Learned estimates of DFT results

PbZrO3/PbHfO3 heterostructure, pseudomorphic on PbHf0.75Sn0.25O3(001)
functional: an ML model of a dielectric-dependent hybrid+SOC
remark: this method failed a lab check
hole barrier from the first layer into the second: 0.02 eV

IrVO3 in R3c
functional: ML-r²SCAN+U, with HSE06's ε∞
static permittivity: 20.6